Machine-learning estimates, not calculations

ML-estimated HSE06 run on alpha-Al2O3 [R-3c], Ag_Al-Li_Al pair finished: neutral binding energy = 1.07 eV
ML-predicted HSE06 run on wurtzite GaN, complex of a Fe_Ga substitution and a P_Ga substitution finished: Fermi-level-dependent binding energy at mid-gap = 0.06 eV
ML-predicted HSE06 run on alpha-quartz SiO2 [P3221], Ge_Si substitutional defect and one P atom in place of a host Si atom side by side finished: binding energy associated with Ge_Si(0) + P_Si(+1) → Ge_Si–P_Si(+1) = 0.09 eV
surrogate r2SCAN run on bulk 2H-WS2, interstitial I atom, q = +1 finished: migration enthalpy = 0.8 eV
ML-predicted HSE06 run on bixbyite In2O3, single Al atom replacing In adjacent to the Ca_In substitutional defect finished: binding energy at E_F = mid-gap = 0.06 eV
ML-predicted HSE06 run on 4H-SiC [P63mc], Ru substituting for C directly beside one Ge atom in place of a host Si atom finished: binding energy for E_F pinned at the conduction band's bottom = 0.18 eV
ML-estimated HSE06 run on crystalline InGaZnO4, with Ga and Zn ordered in rows, single F atom replacing O with K on the Zn sublattice as its nearest neighbour finished: binding energy (positive if they attract) (F_O(+1) + K_Zn(+1) → F_O–K_Zn(+2)) = 0.32 eV
ML-predicted HSE06 run on bixbyite Y2O3, Ba interstitial carrying total charge +2 finished: energy barrier for diffusion (excluding formation) = 1.81 eV
ML-r2SCAN run on In0.5Ga0.5As, with In and Ga in alternate (001) planes (the real alloy is mostly random), interstitial Ti, q = +1 finished: activation energy for migration = 1.19 eV
estimated HSE06 run on hexagonal La2O3, complex of F at a site normally held by O and a single S atom replacing O at nearest-neighbour separation finished: fixed-charge binding energy for F_O(+1) + S_O(+4) → F_O–S_O(+5) = -0.36 eV
estimated HSE06 run on rutile TiO2 [P42/mnm], one Mo atom in place of a host Ti atom and the Ti monovacancy on neighbouring sites (remark: shallow levels aren't counted) finished: ε(-2/-3) − E_V = 2.61 eV
ML-predicted HSE06 run on β-Ga2O3, Cu_Ga-K_i complex finished: complex binding energy with E_F at the conduction band's bottom = 1.4 eV
ML-predicted HSE06 run on HfZrO4 [Pc], Sb_Zr-Y_Zr complex, an ordered alloy finished: binding energy (positive if they attract) (Sb_Zr(-2) + Y_Zr(-1) → Sb_Zr–Y_Zr(-3)) = -0.19 eV
surrogate HSE06 run on ferroelectric orthorhombic HfO2, 1NN complex of a single F interstitial with one Be atom in place of a host Hf atom finished: pair binding energy at total charge 0 = 1.84 eV
surrogate r2SCAN run on ZnTe [F-43m], S interstitial carrying total charge 0, zinc-blende finished: diffusion barrier = 0.58 eV
ML-HSE06 run on cassiterite (SnO2), Sc_Sn-Co_i pair (remark: shallow levels aren't counted) finished: depth of the +1/0 level below the CBM = 0.22 eV
ML-predicted DFT-HSE06 run on m-ZrO2, vanadium interstitial neighboring Ti replacing Zr (remark: shallow levels aren't counted) finished: transition level above valence band (+3/+2) = 2.37 eV
surrogate HSE06 run on silicon, interstitial Mn atom with an interstitial Cu atom as its nearest neighbour (remark: shallow levels aren't counted) finished: energy of the +2/+1 transition above the valence band top = 0.52 eV
ML-predicted HSE06 run on cubic Sc2O3 [Ia-3], Ca on Sc's site next to N on O's site (remark: shallow levels aren't counted) finished: transition level above valence band (0/-1) = 2.32 eV
ML-HSE06 run on wurtzite ZnO, Re_Zn substitution next to a H atom at an interstitial site (remark: shallow levels aren't counted) finished: +4/+3 level relative to the VBM = 0.71 eV
estimated r2SCAN run on fluorite CaF2, Ge_i^+4 finished: migration enthalpy = 2.42 eV
surrogate HSE06 run on zinc-blende ZnS, As_S substitutional defect and a single S vacancy side by side finished: neutral binding energy = 0.94 eV
surrogate HSE06 run on zinc-blende InP [F-43m], Ti_In substitutional defect as a nearest neighbour of the O-on-P substitution finished: binding energy evaluated at the conduction band's bottom = 0.61 eV
ML-estimated HSE06 run on hafnon, HfSiO4, interstitial Ta in charge state +1 finished: diffusion barrier = 0.72 eV
ML-HSE06 run on SiGe, ordered as zinc blende (the real alloy is random), Ba_Si-Si_i pair finished: neutral complex dissociation energy = 1.65 eV